These calculated values have been blurred a little, so none is exact

compound, symmetry, system, theory, remark, result
β-silicon nitride, P63/m, oxygen substituting for nitrogen next to carbon substituting for silicon (O(N)–C(Si)), approximate HSE06, -, (−/2−) CTL above the VBM 4.05 eV
alpha-quartz silicon dioxide, P3221, magnesium substituting for silicon next to boron substituting for silicon (Mg(Si)–B(Si)), approximate HSE06, B_Si–Mg_Si(-3) may not be converged, (2−/3−) CTL above the VBM 4.71 eV
HfO2, Pca21, Zr on Hf's site next to Zr on Hf's site, approximate HSE06, -, (0/−) CTL above the VBM 5.53 eV
ZB indium(III) phosphide, -, indium monovacancy next to cadmium substituting for indium (V(In)–Cd(In)), approximate HSE06, Cd_In–v_In(0) can rearrange into a lower defect; the host may rearrange around Cd_In–v_In(0); Cd_In–v_In can rearrange into a lower defect, (0/3−) CTL above the VBM 1.63 eV
bixbyite In2O3, Ia-3, Ga on In's site next to interstitial O, approximate HSE06, -, (+/0) CTL above the VBM 1.85 eV
diamond cubic silicon, -, interstitial oxygen atom next to a single vacancy (O(i)–V(Si)), approximate HSE06, -, (0/−) CTL above the VBM 0.77 eV
HfZrO4 (HZO), Pc, "yttrium substituting for hafnium next to tungsten substituting for hafnium (Y(Hf)–W(Hf)), long-range-ordered alloy", approximate HSE06, -, (−/2−) CTL above the VBM 4.98 eV
HfSiO4, I41/amd, Si on Hf's site, approximate HSE06, -, (0/−) CTL above the VBM 5.29 eV
wurtzite ZnO, P63mc, O vacancy, approximate HSE06, -, (2+/0) CTL above the VBM 1.26 eV
rhombohedral LAO, R-3c, nitrogen substituting for oxygen next to fluorine substituting for oxygen (N(O)–F(O)), approximate HSE06, -, (+/0) CTL above the VBM 1.15 eV
4H-silicon carbide, -, boron substituting for carbon next to aluminum substituting for silicon (B(C)–Al(Si)), approximate HSE06, -, (0/−) CTL above the VBM 1.03 eV
2H-WSe2, P63/mmc, P on Se's site next to a vacancy of W, approximate HSE06, P_Se–v_W(-3) may not be converged; P_Se–v_W can rearrange into a lower defect, (2−/3−) CTL above the VBM 1.4 eV